{"formula": "MgCa2O5", "sg": "Pbcn", "xc": "ML-r2SCAN", "bulk modulus [GPa]": 104}
{"formula": "PtGe2P2", "sg": "P21/c", "case": "(1 2 -1) surface plane", "xc": "ML-r2SCAN", "surface energy [J/m2]": 1.0}